Task: estimate the ML-r²SCAN result for Ga and Sr on each other's sites in SrAgGa in C2/m (charge: 0).
Answer: swap energy ΔE_swap for two nearby atoms 2.28 eV

Q: What does ML-r²SCAN give for the interchange of one Cs atom and one Ir atom in CsIr in Cmcm (charge: 0)?
A: The swap energy ΔE_swap for two nearby atoms is 3.63 eV.

Q: What does ML-r²SCAN+rVV10 give for the interchange of one Sb atom and one In atom in SbInSe3 in R-3 (charge: 0)?
A: The swap energy ΔE_swap for two nearby atoms is 0.43 eV.

Q: What does ML-r²SCAN give for the interchange of one Sn atom and one Zn atom in NiZnSn in F-43m (charge: 0)?
A: The swap energy ΔE_swap for two nearby atoms is 0.63 eV.

Task: estimate the ML-r²SCAN result for Hf and Al on each other's sites in AlHf2TaO8 in P2 (charge: 0).
Answer: swap energy ΔE_swap for two nearby atoms 0.35 eV

Q: What does ML-r²SCAN give for the interchange of one Pd atom and one Pt atom in Pt5Pd3 in P63/mcm (charge: 0)?
A: The swap energy ΔE_swap for two nearby atoms is 0.02 eV.

Task: estimate the ML-r²SCAN result for the interchange of one Ga atom and one Ag atom in La2AgGa2 in C2/m (charge: 0).
Answer: swap energy ΔE_swap for two nearby atoms 0.06 eV

Q: What does ML-r²SCAN give for the interchange of one Tl atom and one Pd atom in TlPdBr6 in P-1 (charge: 0)?
A: The swap energy ΔE_swap for two nearby atoms is 0.94 eV.

Q: What does ML-r²SCAN give for the interchange of one Ta atom and one Hg atom in HgTa2O6 in P-4b2 (charge: 0)?
A: The swap energy ΔE_swap for two nearby atoms is 1.88 eV.

Task: estimate the ML-r²SCAN+U result for the interchange of one Hf atom and one Ge atom in HfGeO4 in C2/m (charge: 0).
Answer: swap energy ΔE_swap for two nearby atoms 0.16 eV

Task: estimate the ML-r²SCAN result for the interchange of one Ga atom and one W atom in WGa5 in P6322 (charge: 0).
Answer: swap energy ΔE_swap for two nearby atoms 2.42 eV

Q: What does ML-r²SCAN give for Bi and Rb on each other's sites in RbLi6In2BiO9 in I4/mmm (charge: 0)?
A: The swap energy ΔE_swap for two nearby atoms is 3.77 eV.

Q: What does ML-r²SCAN give for the interchange of one Ca atom and one O atom in MgCaO2 in R-3m (charge: 0)?
A: The swap energy ΔE_swap for two nearby atoms is 11.85 eV.

Q: What does ML-r²SCAN+rVV10 give for the interchange of one Sb atom and one N atom in SbN2 in C2 (charge: 0)?
A: The swap energy ΔE_swap for two nearby atoms is 3.79 eV.

Task: estimate the ML-r²SCAN result for Ni and Rh on each other's sites in Zr2NiRh5 in I4/mmm (charge: 0).
Answer: swap energy ΔE_swap for two nearby atoms -0.01 eV

Task: estimate the ML-r²SCAN result for the interchange of one Pt atom and one Mg atom in MgPtGe in P-62m (charge: 0).
Answer: swap energy ΔE_swap for two nearby atoms 1.71 eV